## Gd3Si5 on diamond(110)
ML-r2SCAN with HSE06 band edges results
remark: this method failed a lab check; 4f levels left out
n-SBH: 4.2 eV

## NbNi3/F-terminated diamond(111) Schottky contact
ML-r2SCAN with HSE06 band edges results
remark: this method failed a lab check
n-SBH: 0.8 eV